compound; functional; shortest film–substrate distance [angstrom]
Fm-3m KCl(110) on Ia-3 Lu2O3(100); ML-r2SCAN+rVV10; 2.42
α-Sr(111) on a fcc Cu(111) substrate; ML-r2SCAN+rVV10; 2.81
Pm-3m K3OI(100) on P63/mmc MoS2(0001); ML-r2SCAN+rVV10; 2.96
tetragonal Ba2CaWO6(112) on a B1 KI(100) substrate, fit 2; ML-r2SCAN+rVV10; 2.54
rhombohedral RbHoS2(0001) on an orthorhombic BaZnOS(110) substrate, fit 2; ML-r2SCAN+rVV10; 2.81
rhombohedral NaLuS2(10-14) on a cubic GaN(100) substrate; ML-r2SCAN+rVV10; 2.16
Cmc21 HfGeTe4(010) on Fm-3m Cs2TeCl6(110); ML-r2SCAN+rVV10; 3.34
orthorhombic PtO2(100) on a tetragonal SnO(001) substrate; ML-r2SCAN+rVV10; 2.00
cubic Laves phase ZrW2(111) on a trigonal CaMg2Sb2(0001) substrate, fit 2; ML-r2SCAN+rVV10; 2.76
half-Heusler YNiSb(110) on an orthorhombic Ag2BaSnSe4(001) substrate; ML-r2SCAN+rVV10; 2.42
trirutile MgSb2O6(100) on a cubic Na2Se(111) substrate; ML-r2SCAN+rVV10; 2.20
Pnma SrZrO3(010) on P-3m1 MgBr2(0001); ML-r2SCAN+rVV10; 3.17
monoclinic Ta2Te3(20-1) on a cubic ScAl3(100) substrate; ML-r2SCAN+rVV10; 2.85
R-3m NaYS2(0001) on Pnma GeS(100); ML-r2SCAN+rVV10; 2.88
trigonal TiSe2(0001) on a cubic Laves phase ZrW2(111) substrate; ML-r2SCAN+rVV10; 2.55
tetragonal TiAl(101) on a γ-Bi2MoO6(110) substrate; ML-r2SCAN+rVV10; 1.81
cubic TiIr3(100) on a cubic HfC(100) substrate; ML-r2SCAN+rVV10; 2.09
monoclinic ZrS3(001) on a cubic HfPdSn(110) substrate; ML-r2SCAN+rVV10; 2.34
cubic K2Se(111) on a zircon-type HfSiO4(100) substrate; ML-r2SCAN+rVV10; 2.57
orthorhombic BaI2(100) on a tetragonal BaTiO3(110) substrate, fit 2; ML-r2SCAN+rVV10; 2.62
P-6m2 WN(10-10) on Ibam Na3AgO2(110); ML-r2SCAN+rVV10; 1.85
monoclinic Cu2SnS3(010) on a cubic BaZrO3(100) substrate, fit 3; ML-r2SCAN+rVV10; 1.99
Fd-3m Bi2Ru2O7(111) on P42/mnm GeO2(100); ML-r2SCAN+rVV10; 2.05
I4/mmm Mn3Ga(001) on Fm-3m LaH2(111); ML-r2SCAN+rVV10; 1.83